Estimates, from a fitted model

For each compound: ML-estimated lattice constant c [Å]; ML-estimated indentation hardness [GPa]; ML-estimated room-temperature thermal conductivity [W/(cm K)]; ML-estimated formation enthalpy [eV/atom]
EuP2C2O2 (R3c) is 12.2, 4.49, 0.0300, -1.26
Ba1.3Sr0.05Ca0.4Sm1.25Cu3O7.1 (P4/mmm) is 11.9, 6.4, 0.0484, -2.19
Ba2LiInGe2 (P4/nmm) is 9.9, 2.70, 0.0112, -0.60
Ca2Ba2S2OF2 (I4/mmm) is 18.6, 3.17, 0.0192, -3.16
CuSiIr (P-62m) is 4.25, 7.0, 0.100, -0.42
Hg4OCl6 (P6_3mc) is 7.5, 0.58, 0.00427, -0.73
Hf5Zn0.112Ga0.048Sn3 (P63/mcm) is 6.2, 4.69, 0.058, -0.55
Li2ZnAs2O7 (P42/mnm) is 8.1, 4.35, 0.0312, -1.86
Ca5Sn3 (I4/mcm) is 12.2, 2.19, 0.0156, -0.71
SAu (P4/nmm) is 7.1, 1.03, 0.0386, -0.03
LuNi2Si2 (I4/mmm) is 9.6, 6.5, 0.341, -0.78
Ag3As0.57Sb0.43S3 (R3c) is 9.2, 1.04, 0.00271, -0.18
KCu7 (R-3m) is 10.7, 2.88, 0.85, 0.06
Nb2O3 (P-3m1) is 9.9, 15.4, 0.064, -2.56
La5I3Br (P6_3/mcm) is 11.2, 1.62, 0.0316, -1.30
CaCsSiO3F (P-62m) is 6.8, 4.93, 0.0143, -3.26
Er2S2O7 (I41/a) is 8.6, 4.76, 0.0325, -2.64
FeCoO2 (R-3m) is 12.1, 5.5, 0.118, -1.39
Sn0.9Co0.1Se2 (P42/mnm) is 10.2, 1.58, 0.0182, -0.40
LaCl3O12 (P6_3/m) is 6.4, 1.67, 0.0213, -0.72
Nb5Ge2Ga (I4/mcm) is 5.3, 10.3, 0.147, -0.46
SrRu0.29Mn0.71O3 (I4/mcm) is 13.1, 9.0, 0.0199, -2.42
CsTi18C14O40 (P-6m2) is 6.9, 8.5, 0.0377, -2.38